Surrogate-model predictions for materials that may not exist (not first-principles results):

Compound	Symmetry	Case	Method	Result
YSc5Zn6	Immm	-	ML-r2SCAN meta-GGA	ratio of absorption cross-section to particle volume for a small sphere suspended in water at wavelengths of 400 to 700 nm 16.4 μm²/μm³
rhombohedral ordered Ga0.75In0.25Ni2	R3m	-	ML-r2SCAN meta-GGA	Re ε_r at 633 nm wavelength -8.6
CaBAsO5	P31	-	ML-r2SCAN meta-GGA	F_vib including zero-point energy at 600 K -4 meV atom⁻¹
orthorhombic ordered BaAl0.5Ga0.5AgSe3	Amm2	at a temperature of 300 K	ML-r2SCAN+rVV10	heat-carrier mean free path (median) 13.2 nm
orthorhombic Ga6Cu6Hf	Immm	-	ML-r2SCAN meta-GGA	bulk resistivity × electron mean free path 14.7 ×10⁻¹⁶ Ω m²
hexagonal W9Se11	P63/m	-	ML-r2SCAN meta-GGA	F_vib including zero-point energy at 200 K 5.6 meV atom⁻¹
orthorhombic Ti2ScBa2As6S3	Pmn21	-	ML-r2SCAN meta-GGA	largest intraband plasma frequency 3.17 eV
orthorhombic HfSr2SiO6	Pnma	(001) surface	ML-r2SCAN meta-GGA	occupied surface-state level above the bulk VBM 0.294 eV
trigonal Mo3K2S13	P31m	(0001) surface	ML-r2SCAN+rVV10	estimated E_g(surface) 1.69 eV
monoclinic TiGaInF6	C2	-	ML-r2SCAN+U	estimated band gap volume deformation potential 3.89 eV
Y6Bi3PSe2	C2/m	-	ML-r2SCAN meta-GGA	transverse sound velocity 2.55 km s⁻¹
tetragonal ThPdLa2O6	P4/mmm	-	ML-r2SCAN meta-GGA	mass per unit volume 7.89 g cm⁻³